Values estimated by a neural network for real and hypothetical materials (not first-principles results):

When SrIn2WCl6 [R3] is calculated with ML-r2SCAN+rVV10 shifted to the HSE06 gap, the refractive index n in the crystallographic c direction at λ = 589 nm is 2.2.

When Cs1 Li1 O1 [Cmce, orthorhombic] is calculated with ML-r²SCAN, the Young modulus is 27 GPa.

We ran ML-r2SCAN+rVV10 shifted to the HSE06 gap on Au1 Pu1 Rb1 S3 [Cmcm, orthorhombic] and found that its ideal PCE at 0.5 μm absorber thickness (direct transitions only) is 25 %.

When Al1 Cu1 Sc4 [P4/mmm, tetragonal] is calculated with ML-r²SCAN, the R at λ = 550 nm is 50 %.

We ran ML-r2SCAN+rVV10 on Ag1 As1 Cl1 Tl1 [R3m, rhombohedral] and found that its electron effective mass along c is 0.4 m₀.

We ran ML-r²SCAN on Al1 Rh7 [Fm-3m, cubic] and found that its imaginary part of the interband dielectric function at 1 eV is 63.

When Cl1 H14 N1 Ni11 O2 [P-1, triclinic] is calculated with ML-r2SCAN+rVV10 shifted to the HSE06 gap, the zero-frequency electronic refractive index is 2.4.

When Ni3Ge9Si [P63/mmc] is calculated with ML-r²SCAN, the imaginary part of the interband dielectric function at 0.75 eV is 72.